Estimates for ideal, clean interfaces

ML-r2SCAN+rVV10 gives Na(110)/WB(110) (remark: this method has passed no lab check, and failed one on pairs that react) a work of separation (WoS) of 1.49 J/m^2.
ML-r2SCAN+rVV10 gives a film of cubic SrTl(100) on monoclinic As2Te3(001) (remark: this method failed a lab check: work of separation) a work of interfacial separation of 1.73 J/m^2.
ML-r2SCAN+rVV10 predicts that CuZn(110)/Ti-terminated Ti2AlN(0001) (remark: this method has passed no lab check, and failed one on pairs that react) has a work of separation (WoS) of 4.18 J/m^2.
ML-r2SCAN+rVV10 predicts that Be(0001) on CaO(001) (rock salt structure) (remark: this method failed a lab check: a work of adhesion's change between two substrates) has a work of separation (WoS) of 0.68 J/m^2.